Surrogate-model predictions

C$_{i}$-Sr$_{Zr}$ in monoclinic ZrHfO$_{4}$ (#7) (modeled as an ordered alloy) was studied in ML-estimated HSE06 hybrid DFT, where its binding energy (positive if they attract) (between neutral defects) equals 4.89 eV.
Within estimated HSE06 hybrid DFT, Mn$_{i}$-Ga$_{O}$ in theta-Al$_{2}$O$_{3}$ is found to have a binding energy (positive if they attract) (between neutral defects) of 2.4 eV.
Zn$_{Be}$-Sc$_{Be}$ in bromellite (BeO) was studied in surrogate HSE06 hybrid DFT, where its binding energy (positive if they attract) (Fermi level at mid-gap) equals 0.04 eV.
C on N's site next to In on Al's site in wurtzite AlN (P63mc) was studied in estimated HSE06 hybrid DFT, where its binding energy (positive if they attract) (between neutral defects) equals 0.36 eV.
Zr on Ti's site next to interstitial N in anatase TiO2 (I41/amd) was studied in ML-estimated HSE06 hybrid DFT, where its binding energy (positive if they attract) (between neutral defects) equals 0.04 eV.
Within ML-predicted HSE06 hybrid DFT, As on Si's site next to interstitial Fe in alpha-quartz SiO2 (P3221) is found to have a binding energy (positive if they attract) (As_Si(-1) + Fe_i(+1) → As_Si–Fe_i(0)) of 2.29 eV.
Within ML-predicted HSE06 hybrid DFT, interstitial Cu next to interstitial Fe in diamond cubic Si (Fd-3m) is found to have a binding energy (positive if they attract) (Fermi level at mid-gap) of 0.15 eV.
Mg on Ge's site next to Ni on Ge's site in alpha-quartz GeO2 (P3121) was studied in ML-predicted HSE06 hybrid DFT, where its binding energy (positive if they attract) (Fermi level at the host's own trapped hole's level) equals 0.54 eV.
Within estimated HSE06 hybrid DFT, F$_{O}$-Ag$_{Hf}$ in orthorhombic HfO$_{2}$ (#29) is found to have a binding energy (positive if they attract) (Ag_Hf(-1) + F_O(+1) → Ag_Hf–F_O(0)) of 0.82 eV.
Within ML-HSE06 hybrid DFT, Mg on In's site next to Re on In's site in bixbyite In2O3 (Ia-3) is found to have a binding energy (positive if they attract) (Fermi level at the conduction band's bottom) of 0.54 eV.
Within estimated HSE06 hybrid DFT, B on Y's site next to Ge on Y's site in cubic Y2O3 (Ia-3) is found to have a binding energy (positive if they attract) (between neutral defects) of 0.9 eV.
Within ML-predicted HSE06 hybrid DFT, Zr on Ga's site next to interstitial Be in wurtzite GaN (P63mc) is found to have a binding energy (positive if they attract) (Fermi level at the valence band's top) of -0.85 eV.